* Mg4RuPtGe2 (space group No. 187): ML-DFT-r2SCAN formation energy per atom -0.47 eV atom⁻¹
* Ni3PdP2 (space group P-62m): ML-DFT-r2SCAN formation energy per atom -0.46 eV atom⁻¹
* W2NiSi2 (space group No. 140): ML-DFT-r2SCAN formation energy per atom -0.25 eV atom⁻¹
* MnCoNi2Ge2 (space group No. 156): ML-DFT-r2SCAN formation energy per atom -0.21 eV atom⁻¹